Rough figures, taken from calculations and perturbed at random

{"formula": "monoclinic HfO2", "sg": "#14", "case": "aluminum–strontium defect pair (Al_Hf–Sr_Hf)", "xc": "approximate HSE06 hybrid DFT", "remark": "the host may rearrange around Al_Hf–Sr_Hf(+1); a lower state of Al_Hf–Sr_Hf(+1) may be missing; the host may rearrange around Al_Hf–Sr_Hf(0)", "(+1/0) CTL above the VBM [eV]": 0.19}
{"formula": "beta-Si3N4", "case": "silicon–vacancy defect pair (Si_N–V_N)", "xc": "approximate HSE06 hybrid DFT", "(-2/-3) CTL above the VBM [eV]": 5.29}
{"formula": "monoclinic ZrO2", "sg": "#14", "case": "silicon–oxygen defect pair (Si_Zr–O_i)", "xc": "approximate HSE06 hybrid DFT", "E_bind ((Si_Zr-O_i) (q = +1) formed from Si_Zr (q = 0) + O_i (q = +1), positive = bound) [eV]": 0.99}
{"formula": "wurtzite GaN", "sg": "P63mc", "case": "B on Ga's site next to O on N's site", "xc": "approximate HSE06 hybrid DFT", "E_bind (neutral defects, positive = bound) [eV]": 0.59}
{"formula": "orthorhombic YF3", "sg": "#62", "case": "interstitial phosphorus diffusion, orthorhombic, -1 charge state", "xc": "approximate HSE06 hybrid DFT", "migration barrier Em in the [0 1 0] direction [eV]": 1.41}
{"formula": "Si", "case": "interstitial palladium diffusion, neutral", "xc": "approximate r2SCAN meta-GGA", "3D migration barrier [eV]": 0.52}
{"formula": "alpha-Al2O3", "sg": "R-3c", "case": "Cl on O's site next to a vacancy of O", "xc": "approximate HSE06 hybrid DFT", "remark": "the host may rearrange around Cl_O–v_O(-2); a lower state of Cl_O–v_O(-2) may be missing; the host may rearrange around Cl_O(-1)", "E_bind ((Cl_O-V_O) (q = -2) formed from Cl_O (q = -1) + V_O (q = -1), positive = bound) [eV]": 1.91}
{"formula": "monoclinic ordered Hf0.5Zr0.5O2", "sg": "#7", "case": "fluorine–titanium defect pair (F_O–Ti_Hf), ordered alloy", "xc": "approximate HSE06 hybrid DFT", "E_bind ((F_O-Ti_Hf) (q = -1) formed from F_O (q = +1) + Ti_Hf (q = -2), positive = bound) [eV]": 1.19}
{"formula": "monoclinic Ga2O3", "case": "titanium–zinc defect pair (Ti_Ga–Zn_Ga)", "xc": "approximate HSE06 hybrid DFT", "E_bind ((Ti_Ga-Zn_Ga) (q = +1) formed from Ti_Ga (q = +1) + Zn_Ga (q = 0), positive = bound) [eV]": 0.77}
{"formula": "SiO2", "sg": "P3221", "case": "H migration by the interstitial mechanism, α-quartz, charge -1", "xc": "approximate HSE06 hybrid DFT", "migration barrier Em in the [0 0 1] direction [eV]": 0.17}
{"formula": "cubic Sc2O3", "sg": "#206", "case": "fluorine–nitrogen defect pair (F_O–N_O)", "xc": "approximate HSE06 hybrid DFT", "E_bind ((F_O-N_O) (q = 0) formed from F_O (q = +1) + N_O (q = -1), positive = bound) [eV]": 0.19}
{"formula": "hexagonal La2O3", "case": "aluminum–hafnium defect pair (Al_La–Hf_La)", "xc": "approximate HSE06 hybrid DFT", "E_bind (Fermi level at the conduction band minimum, positive = bound) [eV]": -0.27}
{"formula": "ZnTe", "case": "nitrogen–vacancy defect pair (N_Te–V_Te)", "xc": "approximate HSE06 hybrid DFT", "remark": "N_Te–v_Te can rearrange into a lower defect; v_Te can rearrange into a lower defect", "E_bind (neutral defects, positive = bound) [eV]": 0.89}
{"formula": "ZnO", "case": "nitrogen–vacancy defect pair (N_O–V_Zn)", "xc": "approximate HSE06 hybrid DFT", "remark": "N_O–v_Zn can rearrange into a lower defect", "(+1/-2) CTL above the VBM [eV]": 1.41}
{"formula": "hexagonal BeO", "sg": "#186", "case": "interstitial lithium diffusion, wurtzite, +1 charge state", "xc": "approximate r2SCAN meta-GGA", "(0 0 1) in-plane migration barrier [eV]": 1.59}
{"formula": "2H-WSe2", "sg": "#194", "case": "rhenium–hydrogen defect pair (Re_W–H_i)", "xc": "approximate HSE06 hybrid DFT", "remark": "the donor level of Re_W is probably too deep", "E_bind ((Re_W-H_i) (q = +2) formed from Re_W (q = +1) + H_i (q = +1), positive = bound) [eV]": -1.08}
{"formula": "AlAs", "case": "carbon–vacancy defect pair (C_As–V_Al)", "xc": "approximate HSE06 hybrid DFT", "remark": "C_As–v_Al can rearrange into a lower defect; v_Al can rearrange into a lower defect", "E_bind (Fermi level at the conduction band minimum, positive = bound) [eV]": -1.33}
{"formula": "rutile GeO2", "sg": "P42/mnm", "case": "N on O's site next to Si on Ge's site", "xc": "approximate HSE06 hybrid DFT", "remark": "N_O–Si_Ge(+4) has rearranged away from the named sites; the host may rearrange around N_O(+4)", "E_bind ((N_O-Si_Ge) (q = +4) formed from N_O (q = +4) + Si_Ge (q = 0), positive = bound) [eV]": 1.37}
{"formula": "TiN", "case": "V_Ti-mediated Nb_Ti diffusion", "xc": "approximate r2SCAN meta-GGA", "3D migration barrier [eV]": 4.17}
{"formula": "GaAs", "case": "arsenic–magnesium defect pair (As_Ga–Mg_Ga)", "xc": "approximate HSE06 hybrid DFT", "(0/-1) CTL above the VBM [eV]": 0.76}
{"formula": "monoclinic InGaZnO4", "sg": "#10", "case": "interstitial phosphorus diffusion, ordered crystalline, +5 charge state", "xc": "approximate r2SCAN meta-GGA", "remark": "In r2SCAN a form with the displaced host atom further from the guest, or the host further rearranged, lies up to 0.3 eV below the lowest compact form", "migration barrier Em in the [0 1 0] direction [eV]": 2.39}
{"formula": "cubic SiC", "sg": "#216", "case": "interstitial arsenic diffusion, 3C, +1 charge state, unpaired electrons: 2", "xc": "approximate HSE06 hybrid DFT", "remark": "If the spin changes on the way, to 0 unpaired electrons, the barrier in r2SCAN could be as low as 3.18 eV; If the spin changes on the way, to 0 unpaired electrons, the barrier in HSE06 could be as low as 3.10 eV", "3D migration barrier [eV]": 3}
{"formula": "bixbyite In2O3", "case": "nitrogen–zirconium defect pair (N_O–Zr_In)", "xc": "approximate HSE06 hybrid DFT", "remark": "N_O–Zr_In(+5) may not be converged; N_O–Zr_In(+3) has rearranged away from the named sites", "(+5/+3) CTL above the VBM [eV]": 0.72}
{"formula": "ZnSe", "case": "zinc divacancy (V_Zn–V_Zn)", "xc": "approximate HSE06 hybrid DFT", "remark": "v_Zn–v_Zn can rearrange into a lower defect", "E_bind ((V_Zn-V_Zn) (q = -4) formed from V_Zn (q = -2) + V_Zn (q = -2), positive = bound) [eV]": -1.46}